| compound | symmetry | theory | DOS(EF) [per eV per atom] |
|---|---|---|---|
| IrPt3Si2 | Pcc2 | ML-r2SCAN | 0.214 |
| CaNi9PPt3 | Pmma | ML-r2SCAN | 0.85 |
| ScPdCo2 | Fm-3m | ML-r2SCAN | 0.604 |
| Ag2SbSe3 | Immm | ML-r2SCAN+rVV10 | 0.419 |
| BaNi6Sb4 | P-6m2 | ML-r2SCAN | 0.571 |
| Rh2GeSe4 | Imma | ML-r2SCAN | 0.380 |
| BiTe2Se | P21/m | ML-r2SCAN+rVV10 | 0.325 |
| Ba5Cr2C7 | Cmmm | ML-r2SCAN | 0.226 |
| Ba2MgAu3Bi4 | P-4m2 | ML-r2SCAN | 0.169 |
| Te4Au3S12O2 | P63/m | ML-r2SCAN+rVV10 | 0.175 |
| Ti3V2Ga | P4/mmm | ML-r2SCAN | 0.671 |
| Ca3Ir3Si7 | Amm2 | ML-r2SCAN | 0.386 |
| Ca6Ga2Pd | Immm | ML-r2SCAN | 0.665 |
| LaTi4Po3 | P63/mmc | ML-r2SCAN | 0.538 |
| Ni2MnO2 | Ibam | ML-r2SCAN | 0.187 |
| Y3Lu3NiRh2 | P4/nmm | ML-r2SCAN | 0.89 |